Estimated by a model fitted to DFT

ilmenite-type CaSnO₃ (0001) on Ga₂AsP (100) [zincblende (110)]
functional: ML-r²SCAN+rVV10
work of separation per unit area: 0.41 J m-2

CaAg (001) on Rh (110)
functional: ML-r²SCAN+rVV10
work of separation per unit area: 3.13 J m-2

Cu(001) on KBr(001) (rock salt structure)
functional: ML-r²SCAN+rVV10
remark: this method failed a lab check: a work of adhesion's change between two substrates
interface separation energy: 0.44 J m-2

NbAs₂ (201̄) on Ag₂BaS₂ (101̄1)
functional: ML-r²SCAN+rVV10
remark: this method failed a lab check: work of separation
work of separation per unit area: 0.88 J m-2

LaBi (100) on KAs (001)
functional: ML-r²SCAN+rVV10
remark: this method failed a lab check: work of separation
work of separation per unit area: 0.41 J m-2

BaTe₃ (101) on CdTe (111)A
functional: ML-r²SCAN+rVV10
work of separation per unit area: 0.43 J m-2

TiB (001) on tetragonal BaTiO₃ (100)
functional: ML-r²SCAN+rVV10
remark: this method failed a lab check: work of separation
work of separation per unit area: 2.99 J m-2

BaCu₄S₃ (010) on MgBr₂ (0001)
functional: ML-r²SCAN+rVV10
work of separation per unit area: 0.31 J m-2

WS₂ (0001) on GaAs (111)B
functional: ML-r²SCAN+rVV10
work of separation per unit area: 0.33 J m-2

P63/mmc Zn(0001) on R-3m Sb(0001)
functional: ML-r²SCAN+rVV10
work of separation per unit area: 0.55 J m-2

AlInN₂ (010) [wurtzite (10-10)] on BaMoO₄ (101)
functional: ML-r²SCAN+rVV10
work of separation per unit area: 0.73 J m-2

CoGa (110) on Sr (101̄1)
functional: ML-r²SCAN+rVV10
work of separation per unit area: 2.05 J m-2